Task: estimate the ML-HSE result for a Se-on-S antisite in triclinic BaAg₂SiSeS₃ [P1̄, triclinic] (remark: further charges may be stable).
Answer: trap level E_t − E_v (0/−1) 1.92 eV